Estimates, from a fitted model

For each compound: ML-estimated band gap energy [electron volts]; ML-estimated Debye characteristic temperature [kelvins]
Sb2GdO4I is 2.03 280
GdAgS3 is 1.55 240
Rb0.95K0.05Cl is 8.20 170
Zn0.3Cd0.7O is 2.61 330
CuGa0.93In0.07Se2 is 1.61 260
Ba2DyCrO6 is 1.16 400
Sc2MoO6 is 3.30 550
Ag2Zn0.93Cd0.07GeS4 is 2.51 250
Bi4Ge0.22Si2.78O12 is 4.38 370
Fe2Ag2Bi2S3Cl8 is 1.66 180
Na2Ga3H3Cl14 is 5.70 160
CoHPO4 is 4.47 500
Sc2Mg2Te2Se3 is 1.78 230
Cu6AsSe5I is 1.15 220
RbGa(TeO3)2 is 4.04 260
RbYbZnS3 is 2.59 220